| formula | space group | system | theory | remark | (-1/0) level relative to the valence band maximum [eV] |
|---|---|---|---|---|---|
| CdGaPS | R3m, #160 | point defect Li_Cd | ML-DD-RSH-CAM | further charges may be stable | 0.34 |
| magnesium telluride | R3m, #160 | point defect Ni_Mg | ML-r2SCAN with HSE06 band edges | further charges may be stable | 1.90 |
| La₂CdPtO₆ | P2₁/c, #14 | point defect Pt_La | ML-HSE | further charges may be stable | 1.24 |
| AgBeGaO3 | R3m | Sc on Be's site | ML-DD-RSH-CAM | further charges may be stable | 3.89 |
| barium orthogermanate | P2₁/c, #14 | point defect Al_Ge | ML-HSE | further charges may be stable | 1.19 |
| V₂ZnGeTe₄ | I4̄2m, #121 | point defect Al_Ge | ML-HSE | further charges may be stable | 0.13 |
| NpSc2Ag2Po2S10 | P21/m | Sc vacancy | ML-r2SCAN with HSE06 band edges | further charges may be stable | 0.33 |
| Al3B5O12 | Pmna | O vacancy | ML-DD-RSH-CAM | further charges may be stable | 8.78 |
| yttrium tantalate | P2/c, #13 | point defect Mg_Y | ML-r2SCAN with HSE06 band edges | further charges may be stable | 0.93 |
| BeGeP₂ | Pna2₁, #33 | point defect V_P | ML-r2SCAN with HSE06 band edges | further charges may be stable | 0.95 |
| CaAsS | Pnna, #52 | point defect V_S | ML-DD-RSH-CAM | further charges may be stable | 1.49 |
| Sr₃In₂As₄ | Pnnm, #58 | point defect Asᵢ | ML-r2SCAN+rVV10 with HSE06 band edges | further charges may be stable | 0.48 |